# Learned estimates of DFT results for known or invented materials (not simulated directly)

ML-r²SCAN run on Tm6Lu9Th6Mn2Si22 [P3m1] (remark: 4f levels left out) finished: predicted band gap = 0.0 eV
ML-r²SCAN run on HfRh2Sc [Fm-3m] finished: predicted band gap = 0.0 eV
ML-r²SCAN+U run on Cr2GeTeO8 [Cmmm] finished: hole mass = 6 m_e
ML-r²SCAN+rVV10 with HSE06 band edges run on Fmmm Cs2P3(111) on 4H SiC(10-10) finished: valence offset (film less substrate) = 1.3 eV
ML-r²SCAN run on Ca3Y2Si3B4O18 [R-3] finished: mean electron effective mass = 1.3 m_e
ML-r²SCAN+rVV10 run on double-layer PdNiTe4 (remark: this method failed a lab check) finished: work of separation = 0.62 J/m²
ML-r²SCAN run on Mg2Au2Y [C2/c], (001) surface finished: work function = 3.4 eV
ML-r²SCAN run on AsF12Rh2Sb [P6_3mc] finished: bulk modulus = 25 GPa